Neural-network predictions for possibly hypothetical materials (not first-principles results).

La2Mg2Al2ZnCu [#2] by ML-r2SCAN → predicted E_gap 0.00 eV
Sc9In15Pb2O40 [#230] by ML-r2SCAN, averaged at 300 K, over all directions → average hole effective mass 4.0 m₀
NbC(100)/LaCuOSe(100) interface by ML-r2SCAN+rVV10 (remark: this method failed a lab check) → interface separation energy 1.05 J/m2
sodium yttrium oxide [#167] by ML-HSE06 → clamped-ion dielectric permittivity ε(∞) 3.20
CaLaAu2Ga4 [#38] by ML-r2SCAN → bulk modulus 80 GPa
Co2AlSi2(11-20)/NbBi2(0001) [P6/mmm] interface by ML-r2SCAN+rVV10 (remark: this method failed a lab check) → interface separation energy 2.33 J/m2
Ti5Cu3 [#123] by ML-r2SCAN → unscreened plasma frequency 3.30 eV
AuAlS2 [#166], at T = 300 K by ML-r2SCAN → isotopically pure lattice thermal conductivity 17.1 W/(m K)
a-Mg0.7Tm0.3O1.15 in contact with 4H-SiC by ML-r2SCAN with hybrid band edges (remark: a learned potential made the glass; this method failed a lab check; 4f levels left out) → conduction band discontinuity (barrier for electrons) -0.05 eV
1L TiS3/Ru(11-20) by ML-r2SCAN+rVV10 with HSE06 band edges (remark: this method failed a lab check) → Schottky barrier Φn 0.07 eV
bcc ruthenium, single rhodium impurity atom by ML-r2SCAN → heat of solution ΔH_sol from the pure element 0.03 eV
GdAu3S6 [#147] by ML-HSE06, on the structure from PBE0 → optical dielectric constant ε∞ calculated with HSE06 8.4
KRbYScF8 [#8] by ML-r2SCAN (remark: without LO-TO splitting) → top zone-centre optical mode 525 1/cm
Rb2Mn3S4 [#72] by ML-r2SCAN → ΔHf -1.32 eV per atom
RbCl(100)/AlInAs2(100) [zincblende (110)] interface, lattice match 2 by ML-r2SCAN+rVV10 (remark: this method failed a lab check) → interface separation energy 0.26 J/m2
V4Cr7O12 [Pmmn], (021) surface, from the bulk band edges by ML-HSE06 → E_vac − E_VBM 3.99 eV
Mg3Al2Fe3C2 [#156], (0001) face by ML-r2SCAN → surface energy per unit area 1.01 J/m2
BaLaYZnGa8Rh4 [#38] by ML-r2SCAN → unscreened plasma frequency 3.74 eV
melt-quenched amorphous Si-N (14 at.% N, balance Si, density 2.373 g/cm³) by ML-r2SCAN+rVV10 (remark: a learned potential made the glass) → Young's modulus E 126 GPa
Y5Ru2N [#140] by ML-r2SCAN → unscreened plasma frequency 2.21 eV
cubic tristrontium aluminate by ML-HSE06 → predicted E_gap 5.01 eV
1L MoS2/Pt(111) by ML-r2SCAN+rVV10 → unrelaxed separation energy per unit area 1.22 J/m2
Ta2CoRu [#225] by ML-r2SCAN, from the Fermi surface → mean intraband plasma frequency 3.99 eV
monolayer GaS on ZrTe2 by ML-r2SCAN+rVV10 → unrelaxed separation energy per unit area 0.23 J/m2
AmCr9Ga3N4 [Cmmm] by ML-r2SCAN → ΔHf -0.49 eV per atom
lithium tetrachlorogallate [#14] by ML-r2SCAN → electron effective mass 0.72 m₀
melt-quenched amorphous Ge0.67Al0.33O1.83 by ML-r2SCAN with HSE06's shift (remark: a learned potential made the glass; this method failed a lab check) → predicted band gap energy by the Tauc method 4.52 eV
NiBi on amorphous ZrO2 by ML-r2SCAN (remark: a learned potential made the glass) → unrelaxed interfacial separation energy per unit area 0.07 J/m2
Nb4SiPd2 [Cmcm], (023) surface by ML-r2SCAN → vacuum work function 4.13 eV
YAg on an AlGaN2(000-1) substrate by ML-r2SCAN with HSE06 band edges (remark: this method failed a lab check) → Schottky barrier Φn 1.61 eV
Zr2O(VO4)2 [#64], neutral vacant oxygen site, oxygen-rich environment by ML-r2SCAN0 → energy of formation 4.59 eV
silicon [#141], single gallium impurity atom by ML-r2SCAN → heat of solution ΔH_sol from the pure element 0.39 eV